Surrogate-model predictions

With estimated r²SCAN+rVV10, we obtain for Pm-3m PrCd(111) on Fd-3m LaMg2(111) an interfacial work of separation of 1.7 J/m^2.
With estimated r²SCAN+rVV10, we obtain for I4/mcm Ta2Si(211) on P6/mmm TiB2(0001) an interfacial work of separation of 5.2 J/m^2.
With estimated r²SCAN+rVV10, we obtain for Pb(001) on top of tetragonal zirconia-type ZrO2(101) (remark: this method failed a lab check: a work of adhesion's change between two substrates) an interfacial work of separation of 0.4 J/m^2.
Calculations on Pm-3m Cu3Au(110) on I4/mcm CoSn2(100) with estimated r²SCAN+rVV10 yield an interfacial work of separation of 2.2 J/m^2.
Calculations on Ni(001) on top of TaN-terminated Ta2N(−12−11) with estimated r²SCAN+rVV10 (remark: this method has passed no lab check, and failed one on pairs that react) yield an interfacial work of separation of 4.8 J/m^2.
Calculations on Fm-3m InTe(110) on R-3c LaCuO3(11-20) with estimated r²SCAN+rVV10 yield an interfacial work of separation of 1.4 J/m^2.
Calculations on Nb(110) on top of TiAl-terminated Ti3AlC(001) with estimated r²SCAN+rVV10 (remark: this method has passed no lab check, and failed one on pairs that react) yield an interfacial work of separation of 3.4 J/m^2.
Calculations on Ba(110) on top of CaSnO3(001) with estimated r²SCAN+rVV10 (remark: this method failed a lab check: a work of adhesion's change between two substrates) yield an interfacial work of separation of 2.5 J/m^2.
With estimated r²SCAN+rVV10, we obtain for P4/mmm FePt(101) on P63/mmc Be(0001) an interfacial work of separation of 4.1 J/m^2.
With estimated r²SCAN+rVV10, we obtain for Rh(001) on top of RhSi(001) (remark: this method has passed no lab check, and failed one on pairs that react) an interfacial work of separation of 4.1 J/m^2.
With estimated r²SCAN+rVV10, we obtain for Pm-3m Cu3Au(111) on Pnma IrGe(101) an interfacial work of separation of 2.8 J/m^2.
Calculations on Pm-3m HoMg(110) on P-6m2 WC(11-20) with estimated r²SCAN+rVV10 yield an interfacial work of separation of 3.4 J/m^2.
With estimated r²SCAN+rVV10, we obtain for I41/a BaMoO4(001) on I4mm Pb2ZrTiO6(100) [perovskite (110)] an interfacial work of separation of 0.9 J/m^2.
With estimated r²SCAN+rVV10, we obtain for C2/m CuAl(001) on I-42d AgGaS2(101) (remark: this method failed a lab check: work of separation) an interfacial work of separation of 1.5 J/m^2.
With estimated r²SCAN+rVV10, we obtain for Sr(111) on top of Ta2B(101) (remark: this method has passed no lab check, and failed one on pairs that react) an interfacial work of separation of 2.1 J/m^2.
Calculations on Pm-3n Nb3Au(100) on Im-3m Na(100) with estimated r²SCAN+rVV10 yield an interfacial work of separation of 1.4 J/m^2.
With estimated r²SCAN+rVV10, we obtain for P-4m2 InGaAs2(001) [zincblende (100)] on Cmc21 Sr2Nb2O7(010) an interfacial work of separation of 0.6 J/m^2.
With estimated r²SCAN+rVV10, we obtain for P4/nmm BaHBr(001) on F-43m ScAuSn(100) an interfacial work of separation of 0.8 J/m^2.
Calculations on I-42d CuInSe2(110) on Cmc21 BaMgF4(010) with estimated r²SCAN+rVV10 yield an interfacial work of separation of 0.5 J/m^2.
With estimated r²SCAN+rVV10, we obtain for I4/m Nb5Se4(110) on Ibam Ba2ZnBi2(010) (remark: this method failed a lab check: work of separation) an interfacial work of separation of 0.6 J/m^2.
With estimated r²SCAN+rVV10, we obtain for Ccce AuSn4(001) on Fm-3m TiN(100) an interfacial work of separation of 0.9 J/m^2.
With estimated r²SCAN+rVV10, we obtain for Fm-3m ScS(100) on Pm-3m HoMg(100) an interfacial work of separation of 1.9 J/m^2.
With estimated r²SCAN+rVV10, we obtain for Pm-3m MgAu(111) on Pm-3m CuAu3(100) an interfacial work of separation of 2.6 J/m^2.
With estimated r²SCAN+rVV10, we obtain for P42/mnm CrO2(101) on Cmcm Pd3Te2(010) an interfacial work of separation of 1.1 J/m^2.
With estimated r²SCAN+rVV10, we obtain for Ta(110) on top of CoSi(001) (remark: this method has passed no lab check, and failed one on pairs that react) an interfacial work of separation of 4.6 J/m^2.
With estimated r²SCAN+rVV10, we obtain for Immm V3B4(112) on C2/m Nb6C5(110) an interfacial work of separation of 3.9 J/m^2.
With estimated r²SCAN+rVV10, we obtain for Cmc21 Cs2S3(110) on Pmn21 Ag3AsS4(010) an interfacial work of separation of 0.4 J/m^2.
Calculations on Fm-3m HfN(100) on Pm-3m YbIn(110) with estimated r²SCAN+rVV10 yield an interfacial work of separation of 2 J/m^2.
Calculations on Fm-3m PbTe(110) on F-43m TiNiSn(110) with estimated r²SCAN+rVV10 yield an interfacial work of separation of 1.6 J/m^2.
Calculations on P21/m TiS3(001) on R-3m CdCl2(0001) with estimated r²SCAN+rVV10 yield an interfacial work of separation of 0.3 J/m^2.
With estimated r²SCAN+rVV10, we obtain for P6/mmm YCo5(0001) on Fm-3m Rh(111) an interfacial work of separation of 4.4 J/m^2.
With estimated r²SCAN+rVV10, we obtain for Pb(111) on top of RuO2(110) (remark: this method has passed no lab check, and failed one on pairs that react) an interfacial work of separation of 1.4 J/m^2.